At the ML-r²SCAN+rVV10 level, monolayer ZrS3 on Tl(10-10) shows a unrelaxed work of separation of 0.43 J/m². According to ML-r²SCAN+rVV10, single-layer α-In2Se3 (octahedral In down) contacted by Rh(100) has a unrelaxed work of separation of 3.63 J/m². According to ML-r²SCAN+rVV10, monolayer α-In2Se3 (tetrahedral In down) on TiC(100) has a unrelaxed work of separation of 0.34 J/m². According to ML-r²SCAN+rVV10, single-layer WSi2N4 contacted by Td-WTe2 has a unrelaxed work of separation of 0.27 J/m². According to ML-r²SCAN+rVV10, single-layer ZrSe2 contacted by Zr(0001) has a unrelaxed work of separation of 2.46 J/m². At the ML-r²SCAN+rVV10 level, monolayer WSi2N4 on PdTe2 shows a unrelaxed work of separation of 0.27 J/m². According to ML-r²SCAN+rVV10, single-layer Bi2Te3 contacted by Bi(01-12) has a unrelaxed work of separation of 0.35 J/m². According to ML-r²SCAN+rVV10, single-layer SnSe2 contacted by Tl(0001) has a unrelaxed work of separation of 0.75 J/m². At the ML-r²SCAN+rVV10 level, monolayer SnO on PdBi2 shows a unrelaxed work of separation of 0.25 J/m². According to ML-r²SCAN+rVV10, single-layer BiOBr contacted by Os(0001) has a unrelaxed work of separation of 0.50 J/m². At the ML-r²SCAN+rVV10 level, single-layer PtSe2 contacted by CuZn(110) shows a unrelaxed work of separation of 0.92 J/m². At the ML-r²SCAN+rVV10 level, single-layer BiOCl contacted by Ir(111) shows a unrelaxed work of separation of 0.43 J/m². At the ML-r²SCAN+rVV10 level, single-layer HfS2 contacted by V(110) shows a unrelaxed work of separation of 2.86 J/m². At the ML-r²SCAN+rVV10 level, monolayer WSe2 on Au(100) shows a unrelaxed work of separation of 0.70 J/m². According to ML-r²SCAN+rVV10, monolayer SnO on Mo(100) has a unrelaxed work of separation of 2.40 J/m². According to ML-r²SCAN+rVV10, single-layer α-In2Se3 (octahedral In down) contacted by Pt3Sn(111) has a unrelaxed work of separation of 1.09 J/m². At the ML-r²SCAN+rVV10 level, single-layer ZrNCl contacted by HfSiS shows a unrelaxed work of separation of 0.24 J/m². According to ML-r²SCAN+rVV10, monolayer ZrSe3 on Al(110) has a unrelaxed work of separation of 1.30 J/m². According to ML-r²SCAN+rVV10, single-layer α-In2Se3 (tetrahedral In down) contacted by Ru(11-20) has a unrelaxed work of separation of 4.91 J/m². At the ML-r²SCAN+rVV10 level, monolayer ZrNCl on Co(0001) shows a unrelaxed work of separation of 0.34 J/m². According to ML-r²SCAN+rVV10, single-layer WSSe (S side down) contacted by Mo(100) has a unrelaxed work of separation of 1.97 J/m². According to ML-r²SCAN+rVV10, single-layer Sb2Te3 contacted by RuAl(110) has a unrelaxed work of separation of 2.36 J/m². At the ML-r²SCAN+rVV10 level, single-layer PtS2 contacted by NbN(100) shows a unrelaxed work of separation of 1.98 J/m². According to ML-r²SCAN+rVV10, single-layer h-BN contacted by Nb(110) has a unrelaxed work of separation of 1.01 J/m². At the ML-r²SCAN+rVV10 level, single-layer BiOI contacted by NbSe2 shows a unrelaxed work of separation of 0.24 J/m². According to ML-r²SCAN+rVV10, single-layer WSi2N4 contacted by PdBi2 has a unrelaxed work of separation of 0.31 J/m². At the ML-r²SCAN+rVV10 level, monolayer WSSe (Se side down) on graphite shows a unrelaxed work of separation of 0.33 J/m². According to ML-r²SCAN+rVV10, monolayer HfS2 on Au(111) has a unrelaxed work of separation of 0.53 J/m². At the ML-r²SCAN+rVV10 level, monolayer HfS2 on NbSe2 shows a unrelaxed work of separation of 0.26 J/m². According to ML-r²SCAN+rVV10, monolayer arsenene on Cd(10-10) has a unrelaxed work of separation of 0.39 J/m². At the ML-r²SCAN+rVV10 level, single-layer Bi2Se3 contacted by RuO2(110) shows a unrelaxed work of separation of 0.40 J/m². At the ML-r²SCAN+rVV10 level, monolayer antimonene on W(100) shows a unrelaxed work of separation of 4.59 J/m².